VPt2/AlGaAs2(110) metal-semiconductor junction; ML-r2SCAN with HSE06 band edges (remark: this method failed a lab check); barrier height ΦBn: 0.91 eV
LaC2/AlGaN2(10-10) metal-semiconductor junction; ML-r2SCAN with HSE06 band edges (remark: this method failed a lab check); barrier height ΦBn: 1.76 eV
IrTe2/Si(001) metal-semiconductor junction, with interfacial Zn; ML-r2SCAN with HSE06 band edges (remark: this method failed a lab check); barrier height ΦBn: 0.56 eV
HfMo2 on GaAs(001); ML-r2SCAN with HSE06 band edges (remark: this method failed a lab check); barrier height ΦBn: 0.51 eV
Fe3Si on β-Ga2O3(001); ML-r2SCAN with HSE06 band edges (remark: this method failed a lab check); barrier height ΦBn: 0.52 eV
Ir/O-terminated diamond(001) metal-semiconductor junction; ML-r2SCAN with HSE06 band edges (remark: this method failed a lab check); barrier height ΦBn: 2.84 eV
NiB/BeTe(001) metal-semiconductor junction; ML-r2SCAN with HSE06 band edges (remark: this method failed a lab check); barrier height ΦBn: 1.72 eV
PdSb2/InGaP2(001) metal-semiconductor junction; ML-r2SCAN with HSE06 band edges (remark: this method failed a lab check); barrier height ΦBn: 1.06 eV